A fitted model's guesses for real and hypothetical materials (not calculations).

an ML model of a learned potential gives amorphous Si66Y28Ti6 oxide a density ρ of 3.09 g/cc.
ML-r²SCAN predicts that HgBe2SrSb4 [Pc, No. 7] (temperature: 300) has a κ_L (avg., isotopically pure, 300 K, r2SCAN-BTE) of 1.38 W m⁻¹ K⁻¹.
ML-r2SCAN+rVV10 with HSE06 band edges gives fcc Ni(111) on orthorhombic AlTaO4(010) (remark: this method failed a lab check) an n-type Schottky barrier height of 1.33 eV.
ML-HSE gives Al substituting for Zn in CdZn7S8 [F-43m, No. 216] (remark: further charges may be stable) a (+1/0) level relative to the valence band maximum of 3.06 eV.